Note: every value here is a machine-learned estimate of the named method's result; none was calculated or measured. Some random noise has been added.

ML-estimated r2SCAN+rVV10 | the NiAl(110)/W5Si3-type Mo5Si3(101) junction incorporating F impurities at 7.7e14 cm⁻² (remark: this method has passed no lab check, and failed one on pairs that react) | relaxed work of separation (cost per unit area of detaching the film, with the impurity on the more favourable face) | 1.2 J/m²
Q: What is the ML-estimated r2SCAN relaxed film-substrate work of separation for the Co(0001)/Ta-ended TaN(10-11) (tungsten carbide structure) junction incorporating a sheet density of 1.1e15 S atoms per cm² (remark: not checked against measurements)? A: 2.5 J/m2.
In this work, the work of separation after relaxation for an overlayer of Ru(0001) on rhombohedral perovskite-type LaAlO3(10-10) with 2.1e14 atoms/cm² of O at the buried interface (remark: this method failed a lab check: a work of adhesion's change between two substrates) at the ML-estimated r2SCAN+rVV10 level is about 1.5 J/m².
The relaxed work of separation (cost per unit area of detaching the film, with the impurity on the more favourable face) for TiN(001) on MnP-type PtSi(111) with an amount of Mg equivalent to 0.40 ML between them (remark: not checked against measurements), according to ML-estimated r2SCAN, is 0.60 J/m2.
When In(101) in contact with Sr-ended SrVO3(001) (cubic perovskite structure) across an interface containing an amount of Mn equivalent to 3/4 ML (remark: not checked against measurements) is treated with ML-estimated r2SCAN, the relaxed adhesion energy (work per area to split the interface, minimized over which surface keeps the impurity) is about 0.8 J/m2.
We report the ML-estimated r2SCAN work of adhesion (energy per area to part the interface into relaxed surfaces, leaving the impurity where the energy is lower) for an overlayer of Cu(111) on corundum-type In2O3(01-12) with B at a dose of 1.1e15 cm^-2 at the buried interface (remark: not checked against measurements) as 2.0 J/m².
ML-estimated r2SCAN+rVV10 work of separation (relaxed, with the impurity staying on whichever surface gives the lower energy) for the Al(001)/C54-type TiSi2(111) interface with 3.7e14 B atoms per square centimetre (remark: this method has passed no lab check, and failed one on pairs that react): 1.9 J/m².
The ML-estimated r2SCAN data give the relaxed work of adhesion for the Sn(100)/VN(001) (rock salt structure) stack with O at a dose of 8.0e14 cm^-2 between the layers (remark: not checked against measurements) as about 1.05 J/m².
The table lists the ML-estimated r2SCAN relaxed work of separation for TaN-ended ε-Fe2N-type Ta2N(-12-11) coated with Sr(111), with 3.9 atoms of Mg per square nanometre at the boundary (remark: not checked against measurements) as 1.5 J/m².
In the ML-estimated r2SCAN+rVV10 description of a film of Cu(001) on TiO2-ended BaTiO3(001) (cubic perovskite structure) with O at 11.3 atoms per nm² at the interface (remark: this method failed a lab check: a work of adhesion's change between two substrates), the relaxed work of separation (impurity left on the energetically preferred surface) is about 0.6 J/m².
The relaxed separation work (lower of the values for leaving the impurity on the film or on the substrate) that ML-estimated r2SCAN+rVV10 assigns to a film of W(110) on rock salt-type ZrC(110) with a sheet density of 4.8e14 F atoms per cm² at the interface (remark: this method has passed no lab check, and failed one on pairs that react) is 3.73 J/m².
